Neural-network predictions for real and hypothetical materials (not calculations):

We ran ML-r²SCAN with HSE06 band edges on the AlGaN₂(0001)/Pt₃In interface (remark: this method failed a lab check) and found that its electron barrier height is 2.14 eV. When the AlSb(110)/Ti₂Pd₃ interface is calculated with ML-r²SCAN with HSE06 band edges (remark: this method failed a lab check), the electron barrier height is 0.91 eV. We ran ML-r²SCAN with HSE06 band edges on InP3 on InAs(001) (remark: this method failed a lab check) and found that its electron barrier height is -0.39 eV. We ran ML-r²SCAN with HSE06 band edges on the AlN(000-1)/YPd₃ interface (remark: this method failed a lab check) and found that its electron barrier height is 2.64 eV. We ran ML-r²SCAN with HSE06 band edges on the Si(100)/Ni₃Sn₄ interface, with B segregated at the interface (remark: this method failed a lab check) and found that its electron barrier height is 0.69 eV. We ran ML-r²SCAN with HSE06 band edges on the In₂AsP(110)/ScB₁₂ interface (remark: this method failed a lab check) and found that its electron barrier height is -0.30 eV. We ran ML-r²SCAN with HSE06 band edges on the Si(110)/Pd₂As interface, with As segregated at the interface (remark: this method failed a lab check) and found that its electron barrier height is 0.45 eV. When YAu on O-terminated diamond(110) is calculated with ML-r²SCAN with HSE06 band edges (remark: this method failed a lab check), the electron barrier height is 3.77 eV. When HfSi2 on GaN(0001) is calculated with ML-r²SCAN with HSE06 band edges (remark: this method failed a lab check), the electron barrier height is 0.28 eV. We ran ML-r²SCAN with HSE06 band edges on the Si(111)/ScAl₃ interface (remark: this method failed a lab check) and found that its electron barrier height is 0.36 eV. We ran ML-r²SCAN with HSE06 band edges on the GaSb(100)/TiAl₃ interface (remark: this method failed a lab check) and found that its electron barrier height is 0.34 eV. We ran ML-r²SCAN with HSE06 band edges on the ZnTe(110)/Ti₂Pd₃ interface (remark: this method failed a lab check) and found that its electron barrier height is 0.99 eV.